As2Se5Sn2 (P42/mnm, tetragonal)
functional: ML-r2SCAN+D4
estimated VBM–CBM gap: 0.03 eV

B6Dy3GdO15 (Cmmm, orthorhombic)
functional: ML-r²SCAN
remark: 4f levels left out
estimated VBM–CBM gap: 4.49 eV

AgAuBi2O10Pd3 (P31c, trigonal)
functional: ML-r²SCAN
estimated VBM–CBM gap: 0.08 eV

Co8FeS2 (C2/m, monoclinic)
functional: ML-r²SCAN
estimated VBM–CBM gap: 0.00 eV